Output of a DFT surrogate (not first-principles results):

ML-DFT (r2SCAN) run on Pb4Sn2TaAsO13 (Pc) finished: effective mass of electrons = 0.4 mₑ
ML-r²SCAN+rVV10 run on Pt₃Bi₁₉Ba₃I₃₇Cl₂ (C2/m) finished: effective mass of electrons = 0.6 mₑ
ML-DFT (r2SCAN) run on Ba₅Hf₂N₆ (barium hafnium nitride) (P1̄) finished: effective mass of electrons = 0.7 mₑ
ML-r²SCAN+rVV10 run on Cs₅TlBr₆ (cesium thallium bromide) (C2/m) finished: effective mass of electrons = 1.0 mₑ
ML-DFT (r2SCAN) run on Ba2SiGeN4 (Cmmm) finished: effective mass of electrons = 0.5 mₑ
ML-DFT (r2SCAN) run on BaZrAs₂O₈ (I4̄m2) finished: effective mass of electrons = 0.7 mₑ
ML-HSE06 with spin-orbit coupling where it matters run on TlInF₆ (thallium indium fluoride) (R3̄) finished: effective mass of electrons = 0.5 mₑ
ML-DFT (r2SCAN) run on KAsClF3 (P-1) finished: effective mass of electrons = 2.7 mₑ
ML-DFT (r2SCAN) run on SiB₄O₈ (C2) finished: effective mass of electrons = 0.7 mₑ
ML-r²SCAN+rVV10 run on RuB₂₆N₂₇ (Cm) finished: effective mass of electrons = 8 mₑ
ML-r²SCAN+rVV10 run on PrFrSiS₄ (P2₁) finished: effective mass of electrons = 1.3 mₑ
ML-DFT (r2SCAN) run on fergusonite NbSmO₄ finished: effective mass of electrons = 1.7 mₑ
ML-r²SCAN+rVV10 run on Ca2TiS4 (Pbam) finished: effective mass of electrons = 1.0 mₑ
ML-r²SCAN+U run on BaMnCO₃F₂ (P6₃/m) finished: effective mass of electrons = 1.1 mₑ
ML-DFT (r2SCAN) run on SnFeCuLiS₄ (I4̄) finished: effective mass of electrons = 2.0 mₑ
ML-r²SCAN+rVV10 run on HgLi₂I₃Br (Cm) finished: effective mass of electrons = 0.5 mₑ
ML-r²SCAN+rVV10 run on Cs₄AgI₃ (cesium silver iodide) (Cmmm) finished: effective mass of electrons = 0.8 mₑ
ML-r²SCAN+U run on Mn3Cu3(PO4)4 (P21) finished: effective mass of electrons = 8 mₑ
ML-r²SCAN+U run on AgWF₆ (silver tungsten fluoride) (R3̄) finished: effective mass of electrons = 13 mₑ
ML-r²SCAN+rVV10 run on C6H6N2O4Se (P21) finished: effective mass of electrons = 6 mₑ
ML-DFT (r2SCAN) run on MgThN₂ (magnesium thorium nitride) (I4₁/amd) finished: effective mass of electrons = 0.4 mₑ
ML-DFT (r2SCAN) run on Fr₂AmO₄ (francium americium oxide) (I4/mmm) finished: effective mass of electrons = 4 mₑ
ML-DFT (r2SCAN) run on Ag₃AuIn₃O₈ (silver gold indium oxide) (P1̄) finished: effective mass of electrons = 3 mₑ
ML-DFT (r2SCAN) run on Sr₃CO₄ (Pbca) finished: effective mass of electrons = 1.4 mₑ
ML-DFT (r2SCAN) run on K₅ScMo₄O₁₆ (potassium scandium molybdenum oxide) (I4₁/a) finished: effective mass of electrons = 5 mₑ
ML-DFT (r2SCAN) run on ordered Ba₀.₈Sr₀.₂O (I4/m) finished: effective mass of electrons = 0.6 mₑ
ML-r²SCAN+U run on Cd₆O₇F₅ (P1) finished: effective mass of electrons = 7 mₑ
ML-r²SCAN+rVV10 run on Na₂K₂BeP₂ (sodium potassium beryllium phosphide) (P2₁) finished: effective mass of electrons = 0.3 mₑ
ML-r²SCAN+U run on Cu₂Ga₃Mn₃Ra₂O₁₄ (C2/c) finished: effective mass of electrons = 5 mₑ
ML-DFT (r2SCAN) run on Zn₂InCr₃S₈ (zinc indium chromium sulfide) (R3̄m) finished: effective mass of electrons = 0.8 mₑ
ML-DFT (r2SCAN) run on Hf₂PbGeO₈ (I4̄2m) finished: effective mass of electrons = 0.5 mₑ
ML-DFT (r2SCAN) run on Cs₈N₂₂O₂ (P4₂cm) finished: effective mass of electrons = 6 mₑ